{"compound": "CrF3", "space_group": "R-3c", "system": "(10-10) surface, from the bulk band edges", "method": "ML-DFT-HSE06", "ionization potential [eV]": 10.64}
{"compound": "MgSnP2", "space_group": "C2/c", "system": "(131) surface, from the bulk band edges", "method": "ML-DFT-r2SCAN", "ionization potential [eV]": 5.21}
{"compound": "KTb2CuS4", "space_group": "Cmcm", "system": "(001)-oriented surface, from the bulk band edges", "method": "ML-DFT-r2SCAN", "remark": "4f levels left out", "ionization potential [eV]": 4.71}
{"compound": "Lu4O5", "space_group": "P-1", "system": "(001) surface, from the bulk band edges", "method": "ML-DFT-HSE06", "ionization potential [eV]": 3.33}
{"compound": "LaSmC3N6", "space_group": "P1", "system": "(01-1) surface, from the bulk band edges", "method": "ML-DFT-r2SCAN", "remark": "4f levels left out", "ionization potential [eV]": 5.86}
{"compound": "BaAg2Se2", "space_group": "I4/mmm", "system": "(100)-oriented surface, from the bulk band edges", "method": "ML-DFT-HSE06", "ionization potential [eV]": 4.98}
{"compound": "PdIr2S4", "space_group": "Pnma", "system": "(101)-oriented surface, from the bulk band edges", "method": "ML-DFT-r2SCAN", "ionization potential [eV]": 5.48}
{"compound": "Zn2Cd3TeS4", "space_group": "I-4m2", "system": "(1110) surface, from the bulk band edges", "method": "ML-DFT-HSE06", "ionization potential [eV]": 5.71}
{"compound": "Cu2HgGeSeS3", "space_group": "Cm", "system": "(010) surface, from the bulk band edges", "method": "ML-DFT-r2SCAN", "ionization potential [eV]": 5.57}
{"compound": "K2BeF4", "space_group": "Pnma", "system": "(100)-oriented surface, from the bulk band edges", "method": "ML-DFT-HSE06", "ionization potential [eV]": 8.36}
{"compound": "NaHTeO4", "space_group": "P21/c", "system": "(011) surface, from the bulk band edges", "method": "ML-DFT-HSE06", "ionization potential [eV]": 8.22}
{"compound": "MgZnPF", "space_group": "P4/nmm", "system": "(001)-oriented surface, from the bulk band edges", "method": "ML-DFT-r2SCAN", "ionization potential [eV]": 4.36}